Rough figures, taken from calculations and perturbed at random

{"compound": "HfO2", "space_group": "P21/c", "system": "W migration by the interstitial mechanism, monoclinic, charge +2", "method": "approximate DFT-r2SCAN", "remark": "The program warned of excitonic_instability at the lowest form or on the highest hop, so an electronic state may not be the lowest; At the highest saddle the closed shell isn't the lowest electronic state; If the spin changes on the way, to 2 unpaired electrons, the barrier in r2SCAN could be as low as 2.65 eV; If the spin changes on the way, to 2 unpaired electrons, the barrier in HSE06 could be as low as 2.78 eV", "migration barrier (along [1 0 1]) [eV]": 2.83}
{"compound": "sapphire (Al₂O₃)", "system": "Zn_Al–Cuᵢ complex", "method": "approximate DFT-HSE06", "remark": "Zn_Al–Cu_i can rearrange into a lower defect", "binding energy (positive if they attract) (Zn_Al(-1) + Cu_i(+2) → Zn_Al–Cu_i(+1)) [eV]": 1.18}
{"compound": "beta-Si₃N₄", "system": "Al_Si–Oᵢ complex", "method": "approximate DFT-HSE06", "transition level above valence band (0/-1) [eV]": 0.8}
{"compound": "diamond cubic Si", "space_group": "Fd-3m", "system": "Se on Si's site next to interstitial Si", "method": "approximate DFT-HSE06", "remark": "Se_Si–Si_i(0) has rearranged away from the named sites", "binding energy (positive if they attract) (Fermi level at the valence band's top) [eV]": 0.43}
{"compound": "rock-salt MgO", "system": "diffusion of interstitial Mn, doubly positive, unpaired electrons: 5", "method": "approximate DFT-HSE06", "migration barrier (in all three dimensions) [eV]": 0.25}
{"compound": "HfZrO₄", "space_group": "#7", "system": "Al_Zr–Ga_Hf complex, an ordered alloy", "method": "approximate DFT-HSE06", "remark": "the host may rearrange around Al_Zr–Ga_Hf(0)", "transition level below conduction band (0/-2) [eV]": 4.04}
{"compound": "wurtzite GaN", "space_group": "P63mc", "system": "P on N's site next to interstitial H", "method": "approximate DFT-HSE06", "binding energy (positive if they attract) (between neutral defects) [eV]": 0.09}
{"compound": "fluorite CaF₂", "system": "La_Ca–O_F complex", "method": "approximate DFT-HSE06", "binding energy (positive if they attract) (La_Ca(+1) + O_F(-1) → La_Ca–O_F(0)) [eV]": 1.14}
{"compound": "hexagonal BN", "system": "C_N–V_B complex", "method": "approximate DFT-HSE06", "remark": "C_N–v_B(-3) may not be converged; C_N–v_B can rearrange into a lower defect; v_B can rearrange into a lower defect", "binding energy (positive if they attract) (C_N(-1) + v_B(-2) → C_N–v_B(-3)) [eV]": -0.97}
{"compound": "4H-SiC", "system": "S_C–V_Si complex", "method": "approximate DFT-HSE06", "remark": "S_C–v_Si can rearrange into a lower defect; v_Si(-4) may not be converged; v_Si can rearrange into a lower defect", "binding energy (positive if they attract) (Fermi level at the conduction band's bottom) [eV]": 4.87}
{"compound": "w-AlN", "system": "Mg_Al–V_N complex", "method": "approximate DFT-HSE06", "binding energy (positive if they attract) (Mg_Al(-1) + v_N(+1) → Mg_Al–v_N(0)) [eV]": 1.08}
{"compound": "beta-Ga₂O₃", "space_group": "#12", "system": "Be_Ga–Cl_O complex", "method": "approximate DFT-HSE06", "transition level above valence band (+2/+1) [eV]": -0.09}
{"compound": "cubic In₂O₃", "system": "Zn_In–Zn_In complex", "method": "approximate DFT-HSE06", "binding energy (positive if they attract) (between neutral defects) [eV]": 1.83}
{"compound": "α-quartz SiO2", "space_group": "P3221", "system": "Ge on Si's site next to interstitial H", "method": "approximate DFT-HSE06", "transition level above valence band (+1/-1) [eV]": 5.12}
{"compound": "wurtzite ZnO", "space_group": "#186", "system": "Ga_Zn–V_O complex", "method": "approximate DFT-HSE06", "binding energy (positive if they attract) (Ga_Zn(+1) + v_O(0) → Ga_Zn–v_O(+1)) [eV]": -0.02}
{"compound": "monoclinic ZrO2", "space_group": "P21/c", "system": "Ge on Zr's site next to Y on Zr's site", "method": "approximate DFT-HSE06", "binding energy (positive if they attract) (Ge_Zr(0) + Y_Zr(-1) → Ge_Zr–Y_Zr(-1)) [eV]": 0.57}